Estimates, from a fitted model

Columns: ML-estimated high-frequency dielectric constant; ML-estimated linear thermal expansion coefficient [10⁻⁶/K]; ML-estimated bulk modulus K [GPa]; ML-estimated energy gap [eV]
neodymium orthoantimonate is 3.91 7.7 145 3.99
TmZn3WN5 is 6.1 7.0 142 2.49
Al0.252In0.04Ga0.68Si0.028N is 4.82 4.4 196 3.71
Rb4Co3F10 is 2.17 18.1 63 4.43
Te2PtSe3 is 20.5 13.9 43.9 0.73
Nd2Eu2Cr2CuO10 is 5.6 9.3 156 1.80
Al3H2O8 is 2.93 10.3 138 6.65
rubidium copper trifluoride is 2.64 19.6 48.5 3.24
AlP0.95S0.05 is 7.3 3.8 87 2.49
GdGaS3 is 6.4 11.7 68 2.63
CaGdGaO4 is 3.70 9.0 116 5.12
Cr2FeCl5 is 3.88 20.7 23.8 2.60
In5Sb3Te3 is 12.4 9.1 35.2 0.55
KFeNbO5 is 4.22 12.4 76 2.02
samarium orthoantimonate is 3.89 7.3 157 4.13
AlN5O14 is 2.51 25.6 16.2 4.50
CaAl2Tl2V2O12 is 3.94 7.3 94 2.81
RbYO2 is 3.36 12.9 86 5.58
Ba2GaSbO6 (I4/m, no. 87) is 4.12 10.9 163 3.15
Ba5Lu4S11 is 5.1 11.1 56 2.94
GdH2BrO2 (P21/m) is 3.76 17.6 57 5.62
Pb1.83Mg0.09Nb1.91O6.39 is 5.8 7.4 90 3.38
SrMg3SnN4 is 5.1 10.1 108 2.32
LuSc2O5 is 3.89 8.5 175 5.65